monoclinic PtCOI2 (No. 15), (1 0 0) slab by an ML model of the study of adsorption in HSE06 (starting from r2SCAN's structures) -> F adsorption energy (HSE06) 1.18 eV
rhombohedral Ta25Hf4PmC29 (No. 148), (21-31) slab by ML-r2SCAN -> energy of adsorption of CO (r²SCAN meta-GGA) -1.23 eV
hexagonal ZrSc3B8 (No. 191), (10-11) slab by ML-RPBE -> DFT-RPBE adsorption energy E_ads of H -0.99 eV
orthorhombic Cu2NiNd (No. 65), (1 1 1) slab by ML-RPBE -> DFT-RPBE adsorption energy E_ads of S -2.26 eV
trigonal Nb2Ti3N4 (No. 164), (01-14) slab by ML-RPBE -> ΔE_ads(CO) at the RPBE level -1.86 eV
Ir5Pt3 (P3m1), (01-11) surface by an ML model of the study of adsorption in HSE06 (starting from r2SCAN's structures) -> H adsorption energy (HSE06) -0.73 eV
monoclinic CrCu2SiAg9Sb3S16 (No. 12), (0 0 1) slab by ML-RPBE -> ΔE_ads(CH3) at the RPBE level 0.85 eV
monoclinic ZrHfSe4 (No. 12), (3 1 -1) slab by an ML model of the study of adsorption in HSE06 (starting from r2SCAN+rVV10's structures) -> ΔE_ads(COOH) at the HSE06 level -0.13 eV